Estimated by a model fitted to DFT

polar orthorhombic HfO2 [Pca21, #29], Si_Hf-W_Hf by ML-estimated hybrid DFT (HSE06) → pairing energy (> 0 is attractive) for Si_Hf^-2 + W_Hf^-6 -> (Si_Hf–W_Hf)^-8 -0.93 eV
tetragonal GeO2, Al_Ge-La_Ge by ML-predicted hybrid DFT (HSE06) → pairing energy (> 0 is attractive) for Al_Ge^0 + La_Ge^+1 -> (Al_Ge–La_Ge)^+1 1.11 eV
fluorite CaF2, N_F-K_i by ML-predicted hybrid DFT (HSE06) → pairing energy (> 0 is attractive) for neutral pair from neutral constituents 6.46 eV
BeO [P63mc, #186], vacancy-mediated zirconium diffusion on the beryllium sublattice, wurtzite, neutral charge state by estimated DFT (r2SCAN) → migration barrier 2.47 eV
C-type Y2O3, Ge_Y-N_i by ML-estimated hybrid DFT (HSE06) (remark: shallow levels aren't counted) → (+4/+3) CTL above the VBM 0.64 eV
corundum (Al2O3), C_O-O_i by estimated hybrid DFT (HSE06) → pairing energy (> 0 is attractive) for C_O^+6 + O_i^0 -> (C_O–O_i)^+6 2.26 eV
alpha-SnO, B_Sn-Mg_Sn by estimated hybrid DFT (HSE06) (remark: shallow levels aren't counted) → (+1/-1) CTL above the VBM 0.26 eV
diamond-cubic Ge, Sn_Ge-Te_Ge by surrogate hybrid DFT (HSE06) → pairing energy (> 0 is attractive) for Sn_Ge^0 + Te_Ge^+2 -> (Sn_Ge–Te_Ge)^+2 0.06 eV
diamond cubic Si [Fd-3m, #227], complex formed by a substitutional selenium atom and a vanadium interstitial by surrogate hybrid DFT (HSE06) (remark: shallow levels aren't counted) → (+2/+1) CTL above the VBM 0.12 eV
SiO2 [P3221, #154], migration of the selenium interstitial, α-quartz, neutral charge state by surrogate DFT (r2SCAN) → migration barrier 0.73 eV
zinc-blende BN, W_B-W_B by surrogate hybrid DFT (HSE06) (remark: shallow levels aren't counted) → (0/-1) CTL above the VBM 4.9 eV
BAs [F-43m, #216], vacancy-mediated rhenium diffusion on the boron sublattice, zinc-blende, 2+ charge state by ML-estimated DFT (r2SCAN) → migration barrier 3.82 eV
GaP [F-43m, #216], migration of the arsenic interstitial, zinc-blende, neutral charge state by ML-estimated hybrid DFT (HSE06) → migration barrier 0.62 eV
monoclinic ZrO2, Cd_Zr-Zn_Zr by ML-predicted hybrid DFT (HSE06) → pairing energy (> 0 is attractive) for neutral pair from neutral constituents 1.05 eV
anatase (TiO2), Ag_Ti-Nb_Ti by estimated hybrid DFT (HSE06) → pairing energy (> 0 is attractive) for neutral pair from neutral constituents 2.7 eV
β-SiC, Ni_C-Si_C by estimated hybrid DFT (HSE06) → pairing energy (> 0 is attractive) for EF at the CBM 0.15 eV
SrTiO3 [I4/mcm, #140], vacancy-mediated phosphorus diffusion on the oxygen sublattice, tetragonal, 1- charge state by ML-DFT (r2SCAN) → migration barrier 2.33 eV
ZnO [P63mc, #186], migration of the ruthenium interstitial, wurtzite, 4+ charge state by ML-estimated hybrid DFT (HSE06) → migration barrier 1.57 eV
rutile SnO2, C_O-Ta_Sn by ML-hybrid DFT (HSE06) → pairing energy (> 0 is attractive) for C_O^+6 + Ta_Sn^+1 -> (C_O–Ta_Sn)^+7 -1.66 eV
HfZrO4 [Pc, #7], Al_Zr-B_Zr, ordered alloy phase by ML-estimated hybrid DFT (HSE06) → pairing energy (> 0 is attractive) for Al_Zr^-1 + B_Zr^-3 -> (Al_Zr–B_Zr)^-4 0.11 eV
hexagonal La2O3 [P-3m1], interstitial Cr next to interstitial Mn by ML-estimated hybrid DFT (HSE06) → pairing energy (> 0 is attractive) for Cr_i^+2 + Mn_i^+1 -> (Cr_i–Mn_i)^+3 0.46 eV
diamond (C), Sc_C-V_C by ML-predicted hybrid DFT (HSE06) (remark: shallow levels aren't counted) → (0/-1) CTL above the VBM 1.78 eV
wurtzite AlN [P63mc], C on N's site next to P on N's site by ML-predicted hybrid DFT (HSE06) (remark: shallow levels aren't counted) → (+2/+1) CTL above the VBM 0.99 eV
ZnSe [F-43m, #216], vacancy-mediated silicon diffusion on the zinc sublattice, zinc-blende, neutral charge state by estimated hybrid DFT (HSE06) → migration barrier 2.08 eV
InGaZnO4 [P2/m, #10], Hf_In-K_i, ordered alloy phase by surrogate hybrid DFT (HSE06) → pairing energy (> 0 is attractive) for EF at the CBM -0.21 eV
zinc-blende GaAs, Ag_Ga-Al_Ga by ML-hybrid DFT (HSE06) → pairing energy (> 0 is attractive) for Ag_Ga^0 + Al_Ga^0 -> (Ag_Ga–Al_Ga)^0 0.03 eV
rhombohedral LaAlO3 [R-3c, #167], P_Al-Cu_i by surrogate hybrid DFT (HSE06) (remark: shallow levels aren't counted) → (+3/+1) CTL below the CBM 1.3 eV
Y3Al5O12 [Ia-3d, #230], vacancy-mediated tellurium diffusion on the oxygen sublattice, garnet, 2- charge state by ML-estimated DFT (r2SCAN) → migration barrier 4.22 eV
HfSiO4 [I41/amd], S on O's site next to a vacancy of Si by surrogate hybrid DFT (HSE06) → pairing energy (> 0 is attractive) for S_O^0 + V_Si^-1 -> (S_O–V_Si)^-1 4.64 eV
MgO [Fm-3m, #225], vacancy-mediated tin diffusion on the magnesium sublattice, rock-salt, 2- charge state by surrogate hybrid DFT (HSE06) → migration barrier 2.42 eV
zinc-blende GaSb [F-43m, #216], Sr_Ga-Mn_i by ML-predicted hybrid DFT (HSE06) (remark: shallow levels aren't counted) → (+1/0) CTL above the VBM 0.32 eV
Sc2O3 [Ia-3, #206], migration of the fluorine interstitial, bixbyite, 1- charge state by estimated DFT (r2SCAN) → migration barrier 1.54 eV